A fitted model's guesses for materials that may not exist (not calculations).

* cubic CaSe(100)/cubic ErNiSb(110) interface: ML-r²SCAN+rVV10 (remark: this method failed a lab check) work of separation 0.88 J m⁻²
* F-43m InP(110) on P42/mnm SnO2(100), fit 3: ML-r²SCAN+rVV10 (remark: this method failed a lab check) work of separation 0.94 J m⁻²